## BaZr8 (I4/mmm, tetragonal)
ML-r2SCAN results
bulk modulus: 63 GPa

## MoTa2B6 (P6/mmm)
ML-r2SCAN results
shear modulus: 200 GPa

## MgRe2Se6 (P-31m, trigonal), temperature: 300
ML-r2SCAN results
mean lattice thermal conductivity with one isotope of each element at 300 K by the Boltzmann equation in r2SCAN: 6.0 W/(m K)

## MgO3Zr2 (Cmcm, orthorhombic)
ML-HSE06+D3 results
predicted band gap: 0.04 eV

## B6O12Po (R-3, rhombohedral), one polonium and one boron atom with their lattice sites swapped, charge: 0
ML-r2SCAN results
energy to exchange two nearby atoms: 2.73 eV

## GaAl3O6 (R-3), F on O's site
ML-r2SCAN with HSE06 band edges results
remark: further charges may be stable
transition level above valence band (+1/0): 6.19 eV

## Sr4GaRh3O12 (Im-3m)
ML-r2SCAN results
plasma frequency: 2.05 eV

## In0.375Ga0.625As/In0.375Ga0.625As0.9375P0.0625 heterojunction (substrate: AlP0.625Sb0.375(001))
ML-HSE06 with spin–orbit coupling results
remark: this method failed a lab check
hole barrier from the first layer into the second: 0.03 eV

## AlF2Mn (Fm-3m, cubic), (110) slab
ML-r2SCAN results
surface energy: 0.30 J/m²

## ScVO4(101) [I41/amd]/Al2O3(0001) [R-3c] heterointerface
ML-r2SCAN+rVV10 with HSE06 band edges results
valence offset (film less substrate): -0.44 eV

## TiSnTe4 (P2/m)
ML-r2SCAN+rVV10 results
predicted band gap: 0.00 eV

## Ga3Ge5Y (Cmcm, orthorhombic)
ML-r2SCAN results
predicted band gap: 0.00 eV